Estimated by a model fitted to DFT

With ML-predicted HSE06, we obtain for a titanium atom occupying a hafnium lattice site paired with a tantalum atom occupying a hafnium lattice site in polar orthorhombic hafnium dioxide in Pca2_1, no. 29 an Eb for (Ta_Hf–Ti_Hf)⁻⁷ from Ta_Hf⁻⁵ + Ti_Hf⁻² (energy released on pairing) of -1.21 eV.